Machine-learning estimates, not calculations

formula, symmetry, system, theory, remark, result
HfZrO4, Pc, "As on Zr's site next to Ta on Zr's site, an ordered alloy", ML-estimated HSE06, -, "pairing energy (As_Zr[-3] + Ta_Zr[0] ⇌ (As_Zr-Ta_Zr)[-3], isolated defects minus complex) 0.32 eV"
zincblende ZnS, "F-43m, no. 216", "ruthenium diffusing interstitially, +1 charge state", ML-predicted HSE06, -, migration barrier 0.68 eV
hexagonal BN, -, lanthanum at the boron position adjacent to niobium at the boron position (La_B–Nb_B), ML-estimated HSE06, shallow levels aren't counted, (-1/-2) defect level above the top of the valence band 5.24 eV
zincblende ZnTe, "F-43m, no. 216", "palladium diffusing interstitially, +1 charge state", ML-predicted r²SCAN, -, migration barrier 0.3 eV
alpha-BeO, -, niobium at the beryllium position adjacent to sulfur at the oxygen position (Nb_Be–S_O), estimated HSE06, -, "pairing energy (Nb_Be[-2] + S_O[0] ⇌ (Nb_Be-S_O)[-2], isolated defects minus complex) 1.33 eV"
monoclinic ZrO2, -, germanium at the zirconium position adjacent to selenium at the oxygen position (Ge_Zr–Se_O), ML-predicted HSE06, shallow levels aren't counted, (+4/+2) defect level above the top of the valence band 0.98 eV
rhombohedral LaAlO3, R-3c, Fe on La's site next to Mo on Al's site, ML-HSE06, -, "pairing energy (Fe_La[-1] + Mo_Al[0] ⇌ (Fe_La-Mo_Al)[-1], isolated defects minus complex) 0.57 eV"
beta-Si3N4, -, iodine at the nitrogen position adjacent to oxygen at the nitrogen position (I_N–O_N), ML-predicted HSE06, -, "pairing energy (neutral defects, isolated defects minus complex) 1.2 eV"